Machine-learning estimates, not calculations

| Formula | Method | Remark | Result |
|---|---|---|---|
| rhombohedral Zr3O(0001)/rhombohedral Tl2O(0001) | estimated r2SCAN+rVV10 | this method failed a lab check: work of separation | ideal work of separation (W_sep) 1.3 J/m² |
| Pm-3m PrMg(100) on Fm-3m HfN(100) | estimated r2SCAN+rVV10 | - | ideal work of separation (W_sep) 1.73 J/m² |
| cubic KBr(100)/monoclinic Y2SiO5(10-1) | estimated r2SCAN+rVV10 | - | ideal work of separation (W_sep) 0.75 J/m² |
| interface between V(110) and Mo2N(101) | estimated r2SCAN+rVV10 | this method has passed no lab check, and failed one on pairs that react | separation work 5.71 J/m² |